Estimated by a model fitted to DFT

Task: estimate the ML-HSE06 result for C on the Zr site paired with Mg at a Zr site in monoclinic ZrO2 (remark: shallow levels aren't counted).
Answer: 0/-2 ionization level above the VBM 1.7 eV

Q: What does surrogate HSE06 give for a cobalt interstitial defect neighboring a vanadium interstitial defect in Si?
A: The pair binding energy (neutral defects, > 0 is attractive) is 0.93 eV.

Q: What does estimated HSE06 give for Ga in place of one W atom next to substitutional Si on the W sublattice in 2H-WSe2?
A: The binding energy of the complex formed via Ga_W(-2) + Si_W(-1) → Ga_W–Si_W(-3) is -0.3 eV.

Q: What does estimated HSE06 give for the C_Al-Re_Al complex in wurtzite AlN (remark: shallow levels aren't counted)?
A: The thermodynamic -2/-3 level above the valence band is 4.92 eV.